Formula, Symmetry, System, Method, Energy to exchange two nearby atoms [eV]
B3TaO7, "C222_1, No. 20", "interchange of one Ta atom and one B atom, charge: 0", ML-r²SCAN, 2.72
GaRuAs, "P-62m, No. 189", "interchange of one Ru atom and one Ga atom, charge: 0", ML-r²SCAN, 2.19
Pt3Si, "Pm-3m, No. 221", "interchange of one Pt atom and one Si atom, charge: 0", ML-r²SCAN, 1.51
CaLaY2Ru, "P4/mmm, No. 123", "interchange of one Ru atom and one Ca atom, charge: 0", ML-r²SCAN, 3.42
LaNiB4, "I4/mmm, No. 139", "interchange of one Ni atom and one La atom, charge: 0", ML-r²SCAN, 7.02
Y4Ti7V2O13, "P2/m, No. 10", "interchange of one Y atom and one Ti atom, charge: 0", ML-r²SCAN, 2.37
BiPS, "Pnma, No. 62", "interchange of one P atom and one S atom, charge: 0", ML-r²SCAN, 1.35
MgHfSe3, "P6_322, No. 182", "interchange of one Hf atom and one Se atom, charge: 0", ML-r²SCAN, 7.91
Ag2HgSiS4, I-42m, "Ag and Hg on each other's sites, charge: 0", ML-r²SCAN+rVV10, 0.16
HgB, "Pnma, No. 62", "interchange of one B atom and one Hg atom, charge: 0", ML-r²SCAN, 4.17
Ti4Mn2O, "Fd-3m, No. 227", "interchange of one Mn atom and one Ti atom, charge: 0", ML-r²SCAN, 0.90
Sc5Sn4, "Pmma, No. 51", "interchange of one Sn atom and one Sc atom, charge: 0", ML-r²SCAN, 2.46
Li8SnSb4, Fd-3m, "Li and Sn on each other's sites, charge: 0", ML-r²SCAN+rVV10, 1.33
Sn(SO3)2, "P2_1/c, No. 14", "interchange of one O atom and one S atom, charge: 0", ML-r²SCAN, 5.27
SrCu4Au8, Pmn21, "Au and Cu on each other's sites, charge: 0", ML-r²SCAN, 0.07
MgP6N12H4, "Cmce, No. 64", "interchange of one Mg atom and one H atom, charge: 0", ML-r²SCAN, 2.14
Sn(SO4)2, "P-3, No. 147", "interchange of one Sn atom and one S atom, charge: 0", ML-r²SCAN, 3.96
V5Rh6, Immm, "Rh and V on each other's sites, charge: 0", ML-r²SCAN, 0.74
BiNi2VO6, "Cmcm, No. 63", "interchange of one Bi atom and one Ni atom, charge: 0", ML-r²SCAN, 2.37
V5Fe5Si6, "Pm, No. 6", "interchange of one Fe atom and one Si atom, charge: 0", ML-r²SCAN, 1.15
ZrMnGe2, "Immm, No. 71", "interchange of one Mn atom and one Ge atom, charge: 0", ML-r²SCAN, 1.90
Ba2Te12Al5, "R-3m, No. 166", "interchange of one Al atom and one Te atom, charge: 0", ML-r²SCAN, 1.82
Li2SnSiS4, Pmn21, "Li and Sn on each other's sites, charge: 0", ML-r²SCAN, 0.69
LaSeCl, "Pnma, No. 62", "interchange of one Se atom and one La atom, charge: 0", ML-r²SCAN+rVV10, 6.48
BaV2O4, "P2_1/c, No. 14", "interchange of one Ba atom and one V atom, charge: 0", ML-r²SCAN+U, 4.79
Y2HfBSeS, "I4mm, No. 107", "interchange of one B atom and one S atom, charge: 0", ML-r²SCAN, 1.89
GdBiO3, "Pnma, No. 62", "interchange of one Bi atom and one Gd atom, charge: 0", ML-r²SCAN, 0.92
BaSb2O6, "P-31m, No. 162", "interchange of one Sb atom and one Ba atom, charge: 0", ML-r²SCAN, 7.79
ZnLa2Ru, Immm, "Zn and La on each other's sites, charge: 0", ML-r²SCAN, 2.16
GeO2, "P4_12_12, No. 92", "interchange of one O atom and one Ge atom, charge: 0", ML-r²SCAN, 10.53
Pb2RhF8, "P-1, No. 2", "interchange of one F atom and one Pb atom, charge: 0", ML-r²SCAN, 3.41
Cu2InBO4, "I-4, No. 82", "interchange of one B atom and one In atom, charge: 0", ML-r²SCAN, 1.09